A fitted model's guesses for materials that may not exist (not simulated directly)

[ML-HSE] francium indium bromide (Fr₂InBr₅) in #107: predicted bandgap = 3.67 eV
[ML-HSE] NiC₆N₂H₄Br₂ in #26: predicted bandgap = 2.93 eV
[ML-HSE] InAsSe₃ in #9: predicted bandgap = 1.58 eV
[ML-HSE] CsAl₄C₂ClO₁₄ in #164: predicted bandgap = 6.34 eV
[ML-HSE] BaSrAgO₂F in #189: predicted bandgap = 3.46 eV
[ML-GW (G0W0@r2SCAN)] CuBeGePN₄ in #82: predicted bandgap = 3.07 eV
[ML-DD-RSH-CAM with spin-orbit coupling] CsSbS₂ in #15: predicted bandgap = 3.24 eV
[ML-HSE] Ag₄MoTeO₈ in #216: predicted bandgap = 1.86 eV
[ML-HSE] C₁₁H₁₀N₄O₃Te₂ in #2: predicted bandgap = 2.11 eV
[ML-HSE] barium yttrium aluminum oxide (Ba₂YAlO₅) in #14: predicted bandgap = 5.41 eV
[ML-GW (G0W0@r2SCAN)] potassium chromate in #166: predicted bandgap = 5.98 eV
[ML-HSE] Li₂Al₂Si₃GeAs₈ in #160: predicted bandgap = 0.27 eV
[ML-HSE] Ba₃FeSb₂O₆ in #12: predicted bandgap = 0.00 eV
[ML-HSE] thallium ruthenium chloride (Tl₃RuCl₇) in #8: predicted bandgap = 1.25 eV
[ML-PBE0] cesium copper titanium oxide (Cs₈Cu₂₃TiO₃₂) in #47: predicted bandgap = 1.26 eV
[ML-HSE] ScBi(BO3)2 in R-3: predicted bandgap = 5.16 eV